| Compound | Space group | System | Method | Remark | Result |
|---|---|---|---|---|---|
| (001) Mg2BeCdTe4 surface | P-1 | - | ML-RPBE | - | ΔE_H (RPBE) 1.59 eV |
| CrIr in contact with a-HfO2 | - | - | ML-r2SCAN meta-GGA | a learned potential made the glass | unrelaxed work of separation 2.76 J m⁻² |
| Mg3Sc6Sb2Te6Se10 | P-1 | - | ML-r2SCAN+rVV10 | - | compression modulus 39.4 GPa |
| amorphous (Zr0.69Hf0.16Si0.15)O2 | - | - | ML-r2SCAN meta-GGA | a learned potential made the glass | static relative permittivity 19.4 |
| Ca4Sb2O(001) contacted by Pd(100) | - | - | ML-r2SCAN+rVV10 with HSE06 band edges | this method failed a lab check | E_c − E_F at the interface 0.46 eV |
| amorphous Ge27Te55Se18 | - | - | ML-r2SCAN+rVV10 | a learned potential made the glass | mass density (ρ) 5.12 g/cm³ |
| PbWO4(101) (scheelite type)–Sb(0001) interface | - | - | ML-r2SCAN+rVV10 with HSE06 band edges | - | E_c − E_F at the interface 2.35 eV |
| Tl2Ca2Te3 | R-3m | Tl–Ca antisite pair, charge: 0 | ML-r2SCAN meta-GGA | - | energy required to interchange two atoms on nearby lattice sites 0.78 eV |